Task: estimate the ML-HSE06 result for Zr2BiTe in P21/c.
Answer: predicted bandgap energy 0.00 eV

Task: estimate the ML-HSE06 result for TlPb(HF$_{2}$)$_{3}$ in No. 148.
Answer: predicted bandgap energy 5.91 eV